All results below come from a machine-learned surrogate that estimates what the named method would give; none is a calculation or measurement. Some random noise has been added.

Using surrogate HSE06, we find that the neutral complex binding energy for Ge (Fd-3m) with Si at a site normally held by Ge sitting right next to the Nb_i defect is about 0.1 eV.
Surrogate HSE06 puts the defect-pair binding energy for the 1NN complex of W occupying one Si site with the Mn-on-Ge substitution in SiGe, ordered as zinc blende (the real alloy is random) (remark: all defects neutral) at 1.95 eV.
The value we adopt for the surrogate HSE06 interstitial detachment energy (cost of moving the added interstitial far from the cluster, all species neutral) of one S atom in an interstitial position added to a single In3V defect in Si is 4.7 eV.
In surrogate HSE06, the neutral binding energy (referenced to the two isolated neutral defects, positive if pairing is favoured) associated with Se substituting for Ge with the Mg_Si substitutional defect as its nearest neighbour in SiGe, ordered as zinc blende (the real alloy is random) is 2.7 eV.
Here the neutral binding energy (referenced to the two isolated neutral defects, positive if pairing is favoured) for Cl at an interstitial site with one Y atom in place of a host Si atom as its nearest neighbour in silicon is given by surrogate HSE06 as 2.41 eV.
The surrogate HSE06 number for the defect-pair binding energy (all species neutral, positive for attraction) of Si (Fd-3m) with substitutional Y on the Si site sitting right next to Co on a host lattice site is 1.9 eV.
Within surrogate HSE06, the total binding energy (energy released on assembling the neutral cluster from isolated neutral defects) for a dopant-vacancy complex of composition S2ZnV in germanium comes to 5.56 eV.
The surrogate HSE06 number for the total binding energy (energy released on assembling the neutral cluster from isolated neutral defects) of a vacant site bordered by one Sb and three As in substitutional positions in germanium is about 6.5 eV.
